Surrogate-model predictions

Crystal & Functional & Remark & Work of separation W_sep [J/m²] \\
\hline
AgMg(110)/LiTaO3(11−20) & estimated r2SCAN+rVV10 & this method failed a lab check: a work of adhesion's change between two substrates & 1.33 \\
Fm-3m ThN(111) on Pm-3n Nb3Te(111) & estimated r2SCAN+rVV10 & - & 3.06 \\
C11b TaNi2(110)/orthorhombic BeSiN2(010) junction & estimated r2SCAN+rVV10 & this method failed a lab check: work of separation & 2.83 \\
monoclinic Nb2Se(001)/hexagonal Mg(0001) junction & estimated r2SCAN+rVV10 & - & 1 \\
Ce(001)/Al-terminated Ti3AlC2(0001) & estimated r2SCAN+rVV10 & this method has passed no lab check, and failed one on pairs that react & 2.56 \\
cubic LaRu2(100)/TiO2(112) (I41/amd) junction & estimated r2SCAN+rVV10 & this method failed a lab check: work of separation & 2.03 \\
cubic CdTe(110)/half-Heusler TmNiSb(110) junction & estimated r2SCAN+rVV10 & - & 1.57 \\
tetragonal Hf5Te4(110)/tetragonal In2S3(001) junction & estimated r2SCAN+rVV10 & this method failed a lab check: work of separation & 0.95 \\
cubic LaPd3(110)/cubic AgBr(100) junction & estimated r2SCAN+rVV10 & this method failed a lab check: work of separation & 1.68 \\
cubic TaN(100)/cubic Ca3SnO(100) junction & estimated r2SCAN+rVV10 & this method failed a lab check: work of separation & 0.87 \\
hexagonal MnAs(10-10)/tetragonal AgGaSe2(103) junction & estimated r2SCAN+rVV10 & this method failed a lab check: work of separation & 0.91 \\
cubic TiC(100)/cubic TiW(111) [bcc (111)] junction & estimated r2SCAN+rVV10 & - & 3.38 \\
CuAu-type NbIr(110)/orthorhombic NiGe(001) junction & estimated r2SCAN+rVV10 & - & 3.74 \\
cubic NaBr(100)/tetragonal BaTiO3(100) junction & estimated r2SCAN+rVV10 & - & 1.06 \\
cubic ZrN(100)/face-centered cubic Pt(100) junction & estimated r2SCAN+rVV10 & - & 4.32 \\
orthorhombic Hf3AlN(001)/cubic CaF2(110) junction & estimated r2SCAN+rVV10 & this method failed a lab check: work of separation & 1 \\